Estimates for ideal, clean interfaces

Within surrogate r²SCAN+rVV10, a film of In(110) [I4/mmm] on PrOI(001) [P4/nmm] (remark: this method failed a lab check: work of separation) is found to have a work of separation of 0.22 J/m².
In(101) on Bi2O3(−101) (bismite structure) was studied in surrogate r²SCAN+rVV10 (remark: this method failed a lab check: a work of adhesion's change between two substrates), where its work of separation equals 0.63 J/m².